Machine-learning estimates, not calculations

Within surrogate r2SCAN+rVV10, orthorhombic ScSi(111)/tetragonal CuAlSe₂(101) (remark: this method failed a lab check: work of separation) is found to have a work of separation of 1.11 J/m².
Fm-3m Au(100) on P63/mmc Zr3Al3C5(0001) was studied in surrogate r2SCAN+rVV10, where its work of separation equals 3.07 J/m².